Surrogate-model predictions

zinc-blende ZnSe (space group F-43m), Sn_Zn-F_i complex
functional: estimated HSE06
neutral complex dissociation energy: 1.89 eV

wurtzite ZnO, complex of one F atom in an interstitial position and Na substituting for Zn at nearest-neighbour separation
functional: estimated HSE06
pair binding energy at total charge -1: 0.74 eV

zinc-blende AlAs, Te on As's site next to interstitial Fe
functional: ML-HSE06
remark: shallow levels aren't counted
+2/+1 charge-state transition energy above the VBM: 0.56 eV

monoclinic ZrO2, complex of Li in place of one Zr atom and W at a Zr site
functional: ML-estimated HSE06
remark: shallow levels aren't counted
+1/-1 ionization level above the VBM: 1.28 eV

α-quartz GeO2 (space group P3121), Al_Ge-Ti_Ge complex
functional: ML-predicted HSE06
remark: shallow levels aren't counted
position of the +1/0 level above the VBM: 0.64 eV

wurtzite AlN, Sc_Al substitution next to Sn substituting for Al
functional: estimated HSE06
binding energy of the neutral pair: 0.22 eV

4H-SiC (space group P63mc), As_C-V_C complex
functional: ML-predicted HSE06
binding energy in the neutral charge state: 2.08 eV

rock-salt TaC, vacancy-mediated Y_Ta (V_Ta partner)
functional: ML-estimated r2SCAN
migration energy: 4.77 eV

HfO2 (space group Pca21), Sc_Hf-Cr_i complex
functional: ML-HSE06
remark: shallow levels aren't counted
transition level below conduction band (+2/+1): 3.7 eV

wurtzite GaN (space group P63mc), Al on Ga's site next to Sb on Ga's site
functional: ML-estimated HSE06
binding energy when E_F lies at the conduction band's bottom: -0.02 eV

β-Si3N4, As on N's site next to Sr on Si's site
functional: ML-predicted HSE06
binding energy of the neutral pair: 2.53 eV

rutile SnO2, interstitial C atom and the Li-on-Sn substitution side by side
functional: estimated HSE06
binding energy with the Fermi level at the valence band's top: 3.09 eV

cubic CaF2, extra F atom between lattice sites next to Se at a site normally held by F
functional: estimated HSE06
fixed-charge binding energy (q = 0): 2.06 eV

bulk 2H-WS2, extra Ni atom between lattice sites next to Si at a site normally held by W
functional: ML-HSE06
remark: shallow levels aren't counted
energy of the 0/-1 transition above the valence band top: 0.56 eV

cubic carbon (space group Fd-3m, cubic), complex formed by a vanadium interstitial defect and Mg at a substitutional site
functional: ML-predicted HSE06
association energy ((Mg_C–vanadiumᵢ)′ from Mg_C′′ + vanadiumᵢ•, positive if bound): 4.18 eV

periclase (MgO), complex of Be substituting for Mg and Mg on the O site
functional: surrogate HSE06
defect-pair binding energy for Be_Mg(0) + Mg_O(-1) → Be_Mg–Mg_O(-1): 2.09 eV

TiO2, Cu on interstitial sites [+3], rutile
functional: ML-estimated r2SCAN
migration barrier: 0.52 eV

low quartz (SiO2), complex of As in place of one Si atom and Y on the Si site
functional: ML-estimated HSE06
remark: shallow levels aren't counted
0/-2 charge-state transition energy above the VBM: 5.35 eV

2H-MoS2 (space group P63/mmc), Ca on Mo's site next to Nb on Mo's site
functional: ML-HSE06
pair binding energy (Ca_Mo(0) + Nb_Mo(-1) + h⁺ → Ca_Mo–Nb_Mo(0)): 0.41 eV

silicon, interstitial Cr next to the Sb-on-Si substitution
functional: ML-estimated HSE06
binding energy associated with Sb_Si(+1) + Cr_i(0) → Sb_Si–Cr_i(+1): 0.08 eV

hcp Ti, vacancy-mediated C_Ti (V_Ti partner)
functional: ML-r2SCAN
activation energy for migration: 1.53 eV

hexagonal La2O3, +3 state of interstitial Br atoms
functional: estimated r2SCAN
hopping barrier for long-range diffusion: 1.63 eV

TiC (space group Fm-3m), Nb hopping via vacancies, rock-salt, on C's site, paired with a vacancy of C
functional: ML-predicted r2SCAN
diffusion barrier: 5.3 eV

SiGe, ordered as zinc blende (the real alloy is random), I substituting for Ge paired with Sb substituting for Si
functional: estimated HSE06
binding energy with the Fermi level at the valence band's top: -0.95 eV

θ-Al2O3, Cl on O's site next to W on Al's site
functional: ML-predicted HSE06
remark: shallow levels aren't counted
-1/-2 thermodynamic level (from VBM): 6.54 eV

HfSiO4 (space group I41/amd), vacant O site beside an O vacancy
functional: ML-predicted HSE06
defect-pair binding energy for v_O(-1) + v_O(0) → v_O–v_O(-1): 0.69 eV

SrTiO3 (space group I4/mcm), mobile interstitial Ba in the +2 charge state, tetragonal
functional: estimated HSE06
migration energy: 1.55 eV

monoclinic Ga2O3, complex of the Sr_Ga substitutional defect and Hf at a site normally held by Ga at nearest-neighbour separation
functional: ML-estimated HSE06
remark: shallow levels aren't counted
energy of the +1/0 transition above the valence band top: 0.61 eV

Cu2O (space group Pn-3m), Ga at a site normally held by Cu in the first coordination shell of Ti substituting for Cu
functional: estimated HSE06
remark: shallow levels aren't counted
+1/0 level relative to the VBM: 1.78 eV

zinc-blende GaP (space group F-43m), Sr_Ga-N_i pair
functional: ML-estimated HSE06
remark: shallow levels aren't counted
energy of the 0/-1 transition above the valence band top: 0.98 eV

cubic BN, Mo at a site normally held by B with the Mg_B substitutional defect as its nearest neighbour
functional: ML-HSE06
remark: shallow levels aren't counted
energy of the +2/+1 transition above the valence band top: 1.71 eV

InGaZnO4 (space group P2/m), 1NN complex of a single F interstitial with one Mn atom in place of a host In atom, an ordered alloy
functional: ML-estimated HSE06
binding energy for all-neutral constituents: 0.62 eV